Formula, Symmetry, Theory, Formation enthalpy [eV atom⁻¹]
NaZn2ScO4, R-3m, ML-DFT-r2SCAN, -2.34
NiMnLaC2, "I-4m2, #119", ML-DFT-r2SCAN, -0.15
C2H8CdN4O8Re2Se2, "P2_1/c, #14", ML-r2SCAN+rVV10, -0.87
Ru3NiSi8, "P2/m, #10", ML-DFT-r2SCAN, -0.42
La4NS5, "C2/m, #12", ML-r2SCAN+rVV10, -2.24
TiKRb2OF5, "I4mm, #107", ML-DFT-r2SCAN, -3.30
CoNdSb2, "P4/nmm, #129", ML-DFT-r2SCAN, -0.68
Bi3Ba6O2, "I4/mmm, #139", ML-r2SCAN+rVV10, -1.76
MnTaSb, "Immm, #71", ML-DFT-r2SCAN, -0.04
SbYSn2Te6, "R3, #146", ML-r2SCAN+rVV10, -0.52
BaZr6O13, P-1, ML-DFT-r2SCAN, -3.67
RbK2GaTa2O8, "P-3m1, #164", ML-DFT-r2SCAN, -2.57
Ga4AlMo, "F-43m, #216", ML-DFT-r2SCAN, 0.02
Ni32Fe7V, "Cmmm, #65", ML-DFT (LDA), -0.08
La3Si2Ag2Ir6, "P-3m1, #164", ML-DFT-r2SCAN, -0.72
GeVSn, "P4/nmm, #129", ML-DFT-r2SCAN, -0.06
Yb2O2Se, P1, ML-DFT-r2SCAN, -2.97
PtSmAs, "P4/nmm, #129", ML-DFT-r2SCAN, -1.27
TiAl2Ac2BaO9, "P6_3/mmc, #194", ML-DFT-r2SCAN, -3.52
Hf9Ga3Te2HC3N6, "P4/mmm, #123", ML-revTPSS, -1.17
Al12O18H, "Cm, #8", ML-DFT-r2SCAN, -3.16
Ni4Nb7AsO24, "P2/c, #13", ML-DFT-HSE06, -2.25
SnCa2O4, "Fd-3m, #227", ML-DFT-HSE06, -2.45
Ir9Sn9Ag3Ga8Zn3, "C2/m, #12", ML-DFT-r2SCAN, -0.26